Machine-learning estimates, not calculations

{"formula": "diamond (C)", "case": "Co_i-Cr_i complex", "xc": "ML-predicted HSE06", "remark": "shallow levels aren't counted", "E_C − ε(+2/+1) [eV]": 3.4}
{"formula": "zinc-blende SiGe", "case": "C on Si's site next to Na on Ge's site, an ordered alloy", "xc": "surrogate HSE06", "remark": "shallow levels aren't counted", "ε(+1/0) measured down from the conduction band edge [eV]": 1.05}